{"formula": "CuAuSe3", "sg": "Pnma", "xc": "ML-HSE06", "predicted band-gap energy [eV]": 0.00}
{"formula": "Ag1 Cl6 In1 Rb2", "sg": "P422, tetragonal", "xc": "ML-HSE06", "predicted band-gap energy [eV]": 2.65}
{"formula": "Ca5 Cr2 N10 Ru5", "sg": "P-1, triclinic", "xc": "ML-HSE06", "predicted band-gap energy [eV]": 0.00}
{"formula": "Br5 Cs2 P1", "sg": "I4mm, tetragonal", "xc": "ML-HSE06", "predicted band-gap energy [eV]": 3.17}